Calculated results with some random noise added

crystal; system; method; remark; result
rock-salt MgO; Al on Mg's site next to F on O's site; approximate HSE06; -; binding energy (positive if they attract) (Al_Mg(+1) + F_O(+1) + 2 e⁻ → Al_Mg–F_O(0)) 0.69 eV
cubic diamond (C); O_C-S_C pair; approximate HSE06; O_C–S_C(0) has rearranged away from the named sites; binding energy (positive if they attract) (Fermi level at mid-gap) 4.76 eV